| formula | space group | method | zero point energy [meV/atom] |
|---|---|---|---|
| ZrCo2Al9 | R-3m | ML-DFT (r2SCAN) | 46.6 |
| SrZnTi2O6 | No. 146 | ML-DFT (r2SCAN) | 64.6 |